Crystal	Symmetry	Functional	Cohesive energy per atom [eV atom⁻¹]
Yb2Zn3Sn3	C2/m	ML-r2SCAN	2.70